Machine-learning estimates, not calculations

ML-estimated r2SCAN+rVV10 gives zirconium carbide (100) covered by titanium aluminide (001) an interfacial work of separation of 3.39 J/m^2.
ML-estimated r2SCAN+rVV10 gives zinc oxide (11-20) covered by cesium tellurium bromide (100) an interfacial work of separation of 0.29 J/m^2.
ML-estimated r2SCAN+rVV10 predicts that tin niobate (100) covered by Cu3Al(001) (remark: this method failed a lab check: work of separation) has an interfacial work of separation of 0.73 J/m^2.
ML-estimated r2SCAN+rVV10 predicts that SrMg2As2(0001) covered by lutetium monosulfide (100) (remark: this method failed a lab check: work of separation) has an interfacial work of separation of 0.91 J/m^2.
ML-estimated r2SCAN+rVV10 gives Ca(111) on RhSi(001) (FeSi structure) (remark: this method has passed no lab check, and failed one on pairs that react) an interfacial work of separation of 2.57 J/m^2.
ML-estimated r2SCAN+rVV10 gives monoclinic hafnium oxide (11-1) covered by TiGa3(101) (remark: this method failed a lab check: work of separation) an interfacial work of separation of 1.12 J/m^2.
ML-estimated r2SCAN+rVV10 predicts that Pm-3m CoGa(111) on Fddd TiSi2(001) has an interfacial work of separation of 4.2 J/m^2.
ML-estimated r2SCAN+rVV10 gives cesium hexachloroplatinate (110) covered by nickel antimonide (0001) (remark: this method failed a lab check: work of separation) an interfacial work of separation of 1.04 J/m^2.